{"formula": "amorphous Si31Y7.3O39.5N22.2", "xc": "ML-r²SCAN", "remark": "a learned potential made the glass", "static relative permittivity": 8.3}
{"formula": "amorphous silicon-antimony-selenium-sulfur (7 at.% Si, 18 at.% Sb, 57 at.% Se and 18 at.% S)", "xc": "an ML model of a learned potential", "volumetric mass density [g/cm3]": 4.15}
{"formula": "Er3O2(SeO3)2Cl", "sg": "Pnma", "xc": "ML-r²SCAN", "E_f [eV atom⁻¹]": -2.62}
{"formula": "interface of In0.1875Ga0.8125As0.25Sb0.75 with In0.0625Al0.9375As0.5625Sb0.4375, coherently strained to (110)-oriented Ge", "xc": "ML-HSE06 + spin-orbit coupling", "remark": "this method failed a lab check", "hole barrier from the first layer into the second layer [eV]": 0.83}